Machine-learning estimates, not calculations

[surrogate r²SCAN] 4H-silicon carbide, vacancy-mediated barium diffusion on the silicon sublattice, 2- charge state: migration barrier = 4.01 eV
[estimated HSE06] C in Fd-3m, Sc on C's site next to Sn on C's site: pair binding energy (positive = bound) for Sc_C⁻ + Sn_C⁰ -> (Sc_C-Sn_C)⁻ = -0.69 eV
[surrogate HSE06] monoclinic hafnium oxide, Co_i-Co_i pair (remark: shallow levels aren't counted): (4+/3+) defect level above the top of the valence band = 2.31 eV
[ML-estimated HSE06] GaN (gallium nitride), Mn_i-S_N pair (remark: shallow levels aren't counted): (+/0) defect level above the top of the valence band = 3.2 eV
[surrogate HSE06] m-zirconia, In_Zr-C_O pair (remark: shallow levels aren't counted): (0/3−) defect level above the top of the valence band = 3.24 eV
[estimated HSE06] MgO (magnesium oxide), Hf_Mg-Ge_Mg pair (remark: shallow levels aren't counted): (0/−) defect level above the top of the valence band = 5.98 eV
[surrogate HSE06] Si (silicon), Si_i-Si_i pair: pair binding energy (positive = bound) for neutral pair from neutral constituents = 3.64 eV
[ML-predicted HSE06] ZnO (zinc oxide), N_i-Te_O pair: pair binding energy (positive = bound) for Te_O⁰ + N_i⁰ -> (Te_O-N_i)⁰ = 0.05 eV
[ML-HSE06] cubic yttrium oxide, Zn_Y-P_O pair: pair binding energy (positive = bound) for P_O⁵⁺ + Zn_Y⁺ -> (P_O-Zn_Y)⁶⁺ = 4.04 eV
[ML-HSE06] bixbyite In2O3 in Ia-3, As on O's site next to B on In's site: pair binding energy (positive = bound) for As_O⁺ + B_In⁰ -> (As_O-B_In)⁺ = 1.84 eV
[ML-predicted HSE06] wurtzite BeO in P63mc, B on Be's site next to Mo on Be's site (remark: shallow levels aren't counted): (−/3−) defect level above the top of the valence band = 8.19 eV
[ML-predicted HSE06] monoclinic gallium oxide, H_i-Y_Ga pair: pair binding energy (positive = bound) for neutral pair from neutral constituents = 0.13 eV
[ML-predicted r²SCAN] Nb (niobium), vacancy-mediated aluminum diffusion on the niobium sublattice: migration barrier = 0.97 eV
[ML-HSE06] rutile germanium dioxide in P4_2/mnm, tetragonal, C_O-As_Ge pair (remark: shallow levels aren't counted): (0/−) defect level above the top of the valence band = 2.69 eV
[ML-estimated HSE06] wurtzite AlN in P63mc, Mn on Al's site next to Y on Al's site (remark: shallow levels aren't counted): (0/−) defect level above the top of the valence band = 2.44 eV
[ML-estimated HSE06] alpha-alumina, P_O-N_O pair (remark: shallow levels aren't counted): (0/−) defect level above the top of the valence band = 4.25 eV